Compound & Space group & Functional & Reflectance (λ = 550 nm) [%] \\
\hline
Sr2CaPd4Zn3 & P-4m2 & ML-r²SCAN & 57.1 \\
LaP$_{2}$Sc & Pnma & ML-r²SCAN & 38.2 \\
AuPd$_{2}$Y$_{5}$ & I4/mcm & ML-r²SCAN & 57.5 \\
Ru$_{4}$TiZr$_{3}$ & Pmmm & ML-r²SCAN & 52.9 \\
Ga$_{3}$Ni$_{10}$PtSn & Ama2 & ML-r²SCAN & 59.2 \\
MnNiPdZn & F$\bar{4}$3m & ML-r²SCAN & 53.3 \\
AsCuP & P2$_{1}$3 & ML-r²SCAN & 47.4 \\
Ge$_{2}$Pd$_{2}$Tb & I4/mmm & ML-r²SCAN & 45.7 \\